Surrogate-model predictions

Sc2O3 in Ia-3, C migration by the vacancy mechanism, bixbyite, on O's site, paired with a vacancy of O, charge 0 | estimated DFT-r2SCAN | migration barrier: 2.02 eV
germanium (Ge), migration of the tantalum interstitial, neutral | ML-predicted DFT-r2SCAN | migration barrier: 1.81 eV